To the reader: each result here is what a machine-learned model estimates the named functional would give, not a calculation or measurement. Some random noise has been added.

Q: What is the ML-estimated HSE06 hybrid DFT complex binding energy (neutral pair from neutral constituents, isolated defects minus complex) for Ba on Ga's site next to interstitial Sc in β-Ga2O3 (C2/m)? A: 4.1 eV.
In the ML-estimated HSE06 hybrid DFT description of substitutional N on the O site complexed with S at an interstitial site (N$_\text{O}$–S$_\text{i}$) in ZrSiO$_{4}$ (I4$_{1}$/amd, tetragonal), the complex binding energy (neutral defects, positive means attraction) is about 1.8 eV.
System: fluorine on the Mo sublattice next to the P_Te substitutional defect in monolayer MoTe2; functional: ML-estimated HSE06 hybrid DFT; defect binding energy (pair and separate parts all uncharged, positive means bound): 2.2 eV.
The predicted pairing energy (positive means attraction) for neutral pair from neutral constituents for the N–Y complex (N_O–Y_Sn) in tetragonal SnO, using ML-estimated HSE06 hybrid DFT, is about 0.2 eV.
Using ML-estimated HSE06 hybrid DFT, we find that the binding energy Eb for neutral defects (energy released on pairing) for a fluorine interstitial defect paired with a tantalum dopant on a silicon site in 3C-silicon carbide (No. 216) is 3.2 eV.
